Values estimated by a neural network for materials that may not exist (not first-principles results).

1. Ag(001) in contact with V₂C(110): ML-r²SCAN+rVV10 (remark: this method failed a lab check) interface separation energy 2.57 J m-2
2. TiN(001) in contact with Mg-terminated MgB₂(0001): ML-r²SCAN+rVV10 (remark: this method failed a lab check) interface separation energy 1.53 J m-2
3. Pt(001) on Y2Si2O7(110) (thortveitite structure): ML-r²SCAN+rVV10 (remark: this method failed a lab check) interface separation energy 1.20 J m-2
4. Ru(0001) in contact with W₂B(101): ML-r²SCAN+rVV10 (remark: this method failed a lab check) interface separation energy 5.51 J m-2
5. Cd(0001) in contact with Zr-terminated Zr₂SnC(0001): ML-r²SCAN+rVV10 (remark: this method failed a lab check) interface separation energy 2.85 J m-2
6. Au(001) in contact with Nb₂O₅(100): ML-r²SCAN+rVV10 (remark: this method failed a lab check) interface separation energy 0.65 J m-2
7. CuAu(101) in contact with Y₂Si₂O₇(110): ML-r²SCAN+rVV10 (remark: this method failed a lab check) interface separation energy 0.83 J m-2
8. Fe(110) in contact with MoO₃(100): ML-r²SCAN+rVV10 (remark: this method failed a lab check) interface separation energy 1.94 J m-2
9. Tl(0001) in contact with SnO2-terminated BaSnO₃(001): ML-r²SCAN+rVV10 (remark: this method failed a lab check) interface separation energy 1.00 J m-2
10. Rh(111) in contact with WB(112): ML-r²SCAN+rVV10 (remark: this method failed a lab check) interface separation energy 4.86 J m-2
11. Ga(010) in contact with O-terminated PtCoO₂(0001): ML-r²SCAN+rVV10 (remark: this method failed a lab check) interface separation energy 2.81 J m-2
12. RuAl(110) in contact with LaPO₄(010): ML-r²SCAN+rVV10 (remark: this method failed a lab check) interface separation energy 0.69 J m-2
13. Pb(111) in contact with MgGa₂O₄(001): ML-r²SCAN+rVV10 (remark: this method failed a lab check) interface separation energy 0.45 J m-2
14. CuAu(101) in contact with Pt₂Si(101): ML-r²SCAN+rVV10 (remark: this method failed a lab check) interface separation energy 2.47 J m-2
15. Re(0001) on TiAl-ended Ti3AlN(001) (antiperovskite structure): ML-r²SCAN+rVV10 (remark: this method failed a lab check) interface separation energy 4.09 J m-2
16. Ce(111) in contact with AlN(112̄0): ML-r²SCAN+rVV10 (remark: this method failed a lab check) interface separation energy 2.20 J m-2
17. Cu₃Au(111) in contact with baddeleyite-type ZrO₂(111): ML-r²SCAN+rVV10 (remark: this method failed a lab check) interface separation energy 0.88 J m-2
18. RuAl(110) on Nb2C(01−12) (anti-CdI2 structure): ML-r²SCAN+rVV10 (remark: this method failed a lab check) interface separation energy 3.76 J m-2
19. La(001) in contact with Ta-terminated Ta₂B(001): ML-r²SCAN+rVV10 (remark: this method failed a lab check) interface separation energy 2.67 J m-2
20. NiAl(110) in contact with ZnO(101̄0): ML-r²SCAN+rVV10 (remark: this method failed a lab check) interface separation energy 1.67 J m-2
21. Y(0001) in contact with ZnWO₄(010): ML-r²SCAN+rVV10 (remark: this method failed a lab check) interface separation energy 2.77 J m-2
22. Ag(111) in contact with β-gallia-type Ga₂O₃(100): ML-r²SCAN+rVV10 (remark: this method failed a lab check) interface separation energy 0.67 J m-2
23. Pt(001) on TiAl-ended Ti3AlC(001) (antiperovskite structure): ML-r²SCAN+rVV10 (remark: this method failed a lab check) interface separation energy 5.29 J m-2
24. Pd(001) in contact with MgTiO₃(101̄4): ML-r²SCAN+rVV10 (remark: this method failed a lab check) interface separation energy 1.12 J m-2